README: all listed values are machine-learned estimates of what the stated method would give and should not be cited as calculations or measurements. Some random noise has been added.

The segregation energy (minimum dopant energy over interface sites minus its energy within the semiconductor) for N at an interstitial site located at the Si(001)/amorphous HfTiO4 boundary (remark: an idealized interface; a learned potential made the glass), according to estimated DFT-r2SCAN, is -1.4 eV.
For a vacancy decorated with one Be and three N on adjacent substitutional sites in diamond cubic silicon (remark: all defects neutral), the total cluster binding energy expected from estimated DFT-HSE06 is 8.90 eV.
The table lists the estimated DFT-HSE06 binding energy (positive if they attract) (between neutral defects) for the Re_{Ga}-Wᵢ complex in zinc blende GaSb as 2.05 eV.
Applied to a vacancy decorated with three N on adjacent substitutional sites in diamond-cubic Ge after capturing an interstitial Co atom (remark: all defects neutral), estimated DFT-HSE06 gives the interstitial trapping energy as 1.9 eV.
System: As on O's site next to interstitial Cr in α-quartz SiO2 (P3221); functional: estimated DFT-HSE06; binding energy (positive if they attract) (between neutral defects): about 4.7 eV.
Method: estimated r²SCAN+rVV10; property: separation energy per unit area (after relaxation, impurity kept on the side that minimizes the energy); structure: the TiAl(101)/La2SiO5(-101) (X1 oxyorthosilicate type) stack with 13.8 atoms/nm² of C between the layers (remark: this method failed a lab check: a work of adhesion's change between two substrates); value: about 1.3 J/m2.
When a complex of an interstitial Na atom and an interstitial vanadium atom in silicon is treated with estimated DFT-HSE06, the E_bind for neutral defects (positive means attraction) is 1.02 eV.
The estimated r²SCAN+rVV10 data give the work of separation after relaxation for Co(0001) on ScPO4(100) (zircon type) with an amount of F equivalent to 0.21 ML between them (remark: this method failed a lab check: a work of adhesion's change between two substrates) as about 0.7 J/m2.
Checked the estimated DFT-HSE06 E_bind (neutral pair from neutral constituents, positive means attraction) for a Sb_{O}-Cd_{La} pair in hexagonal lanthanum oxide (P-3m1) and got 2.1 eV.
Estimated DFT-r2SCAN predicts the segregation energy for the Mg_Si substitutional defect at the boundary between SiGe(110) and a film of Ir (remark: an idealized interface) to be about -2.4 eV.
